ML estimates for materials that may not exist (not simulated directly):

As2 Be2 Sr1 in I4/mmm, (103) face
functional: ML-DFT (r2SCAN)
E_vac − E_VBM: 3.9 eV

Cu2 Li1 S4 Ta1 in P-42m, (111) face
functional: ML-DFT (r2SCAN)
E_vac − E_VBM: 5.1 eV

HfAl4C4 in P-3m1, (0001) surface
functional: ML-DFT (r2SCAN)
E_vac − E_VBM: 4.1 eV

Mg5TeS4 in I4/mmm, (110) surface
functional: ML-DFT (r2SCAN)
E_vac − E_VBM: 5.0 eV

Al1 As1 Ge2 in I-42d, (211) face
functional: ML-DFT (r2SCAN)
E_vac − E_VBM: 4.9 eV

Ba1 I3 Rb1 in Fdd2, (100) face
functional: ML-r2SCAN+rVV10
E_vac − E_VBM: 6.1 eV

ordered Ba1.5Sr0.5GaSbO6 in R3m, (0001) face
functional: ML-DFT (r2SCAN)
E_vac − E_VBM: 4.9 eV

Cu2 O10 Sc2 Ti3 in Cmce, (100) face
functional: ML-DFT (r2SCAN)
E_vac − E_VBM: 5.4 eV

Ag1 O6 Sc1 Ti2 in Pmn21, (100) face
functional: ML-DFT (r2SCAN)
E_vac − E_VBM: 6.1 eV

Hf3 Lu4 O12 in I-42d, (110) face
functional: ML-DFT (r2SCAN)
E_vac − E_VBM: 6.1 eV

Nb2 O6 Ra1 in P4mm, (001) face
functional: ML-DFT (r2SCAN)
E_vac − E_VBM: 5.2 eV

Co5 Cr1 O12 in P-1, (001) face
functional: ML-r2SCAN+U
E_vac − E_VBM: 7.6 eV